Properties predicted by machine learning for possibly hypothetical materials (not calculations).

[ML-r²SCAN] crystalline Hf3NbN4 gate electrode on a-HfSiO4, interfacial oxygen 4.5 nm⁻² (remark: a learned potential made the glass): work of adhesion Wad for rigid separation = 3.76 J/m²
[ML-r²SCAN] HgCd2S3 [Cmc2_1], temperature: 300: direction-averaged phonon thermal conductivity of the isotopically pure crystal at 300 K from the Boltzmann transport equation with r2SCAN = 1.33 W/mK
[ML-HSE] Cr4GaC2S [P-6m2]: estimated energy gap = 0.00 eV
[ML-RPBE] Ca2In3Sn2Pt3 [P2/m], (001) surface: RPBE ΔE_ads(*H) = -0.09 eV